CdRuF5 (C2/c) by ML-r2SCAN -> estimated lowest direct bandgap 0.9 eV